Surrogate-model predictions

1. monoclinic BiVO4(010)/NaF(100) stack: ML-estimated r²SCAN+rVV10 work of separation 0.38 J/m²
2. Cr2AlC(0001)/CsCuO(110) stack: ML-estimated r²SCAN+rVV10 (remark: this method failed a lab check: work of separation) work of separation 0.74 J/m²
3. CuS2(100)/zinc-blende BN(100) stack: ML-estimated r²SCAN+rVV10 (remark: this method failed a lab check: work of separation) work of separation 1.32 J/m²
4. TaO2(101)/ThTe(111) stack: ML-estimated r²SCAN+rVV10 work of separation 2.42 J/m²
5. CuAlTe2(001)/PrOI(001) stack: ML-estimated r²SCAN+rVV10 work of separation 0.23 J/m²
6. Al(111) coating on rutile-type GeO2(100): ML-estimated r²SCAN+rVV10 (remark: this method failed a lab check: a work of adhesion's change between two substrates) work of separation 1.49 J/m²
7. Ta(100)/ZnSnO3(11-20) stack: ML-estimated r²SCAN+rVV10 (remark: this method failed a lab check: work of separation) work of separation 3.88 J/m²
8. Si3Ge(110) [diamond structure (100)]/ScNiSb(110) stack: ML-estimated r²SCAN+rVV10 work of separation 1.85 J/m²
9. Fm-3m TiC(100) on F-43m NiMnSb(100): ML-estimated r²SCAN+rVV10 work of separation 3.03 J/m²
10. Cmc21 Ag2GeS3(110) on I41/amd LuVO4(100): ML-estimated r²SCAN+rVV10 work of separation 0.6 J/m²
11. CaMg2N2(0001)/hexagonal GaN(0001)B stack: ML-estimated r²SCAN+rVV10 work of separation 2.49 J/m²
12. Bi3Se4(0001)/VRh3(100) stack: ML-estimated r²SCAN+rVV10 work of separation 2.94 J/m²
13. Pnma Ru4Si3(001) on Fm-3m BaTe(100): ML-estimated r²SCAN+rVV10 (remark: this method failed a lab check: work of separation) work of separation 1.29 J/m²
14. Ti3AlN(100)/Zn2SnO4(010) [spinel (110)] stack: ML-estimated r²SCAN+rVV10 (remark: this method failed a lab check: work of separation) work of separation 3.69 J/m²
15. W2B(101)/CoSi2(110) stack: ML-estimated r²SCAN+rVV10 work of separation 4.45 J/m²
16. P63/mmc TiSe(10-10) on Fm-3m Ir(100): ML-estimated r²SCAN+rVV10 work of separation 3.62 J/m²
17. CoAl(110) on TiO2(101) (anatase structure): ML-estimated r²SCAN+rVV10 (remark: this method failed a lab check: a work of adhesion's change between two substrates) work of separation 1.11 J/m²
18. Mo2B(101)/Ti2N(111) stack: ML-estimated r²SCAN+rVV10 work of separation 4.22 J/m²
19. Ca(111)/MgSiAs2(110) stack: ML-estimated r²SCAN+rVV10 (remark: this method failed a lab check: work of separation) work of separation 1.76 J/m²
20. Pd16S7(110)/ZnSnSb2(110) stack: ML-estimated r²SCAN+rVV10 (remark: this method failed a lab check: work of separation) work of separation 2.18 J/m²
21. P-3m1 SrMg2Bi2(10-11) on P63mc BeO(11-20): ML-estimated r²SCAN+rVV10 work of separation 0.45 J/m²
22. Ta5B6(111)/NbP(103) stack: ML-estimated r²SCAN+rVV10 work of separation 3.15 J/m²
23. Hf5Ge3(10-10)/LaH2(110) stack: ML-estimated r²SCAN+rVV10 work of separation 1.89 J/m²
24. Ti6Ge5(011)/Ir(111) stack: ML-estimated r²SCAN+rVV10 work of separation 4.82 J/m²
25. ZrTe(10-10)/AgGaTe2(101) stack: ML-estimated r²SCAN+rVV10 (remark: this method failed a lab check: work of separation) work of separation 0.31 J/m²
26. Co2AlSi2(11-20)/YSb(100) stack: ML-estimated r²SCAN+rVV10 work of separation 1.82 J/m²
27. Zr(0001) coating on WO3(−101): ML-estimated r²SCAN+rVV10 (remark: this method failed a lab check: a work of adhesion's change between two substrates) work of separation 2.59 J/m²
28. LaS(100)/YPt3(110) stack: ML-estimated r²SCAN+rVV10 work of separation 2.89 J/m²
29. Bi2MgO6(110)/BAs(110) stack: ML-estimated r²SCAN+rVV10 work of separation 3.01 J/m²
30. PdTe2(0001)/Bi2O2S(021) stack: ML-estimated r²SCAN+rVV10 (remark: this method failed a lab check: work of separation) work of separation 0.37 J/m²
31. Ta3N5(001)/BiTaO4(010) stack: ML-estimated r²SCAN+rVV10 work of separation 1.5 J/m²
32. YCu5(10-10)/Mg(10-10) stack: ML-estimated r²SCAN+rVV10 work of separation 2.07 J/m²